Estimates from a network trained on simulations for possibly hypothetical materials

Calculations on monoclinic Ga4Pt3Cu in Pm with ML-DFT (r2SCAN) yield a resistivity ρ at 300 K of 15.1 μΩ cm. With ML-r²SCAN+rVV10 with HSE06 band edges, we obtain for the Ge_Al defect in tetragonal AgCdAl3Te4O2 in I-42d (under the most favorable growth conditions for the defect) (remark: further charges may be stable) a formation energy ΔEf with the Fermi level at the center of the bandgap of 1.07 eV. With ML-RPBE, we obtain for a trigonal CuGeAsBi(0001) slab in P-3m1 a *CO adsorption energy ΔE from RPBE of -0.04 eV. With ML-DFT (r2SCAN), we obtain for the (013) surface of Zr6WRu5 in Immm a specific surface energy of 2.56 J/m^2.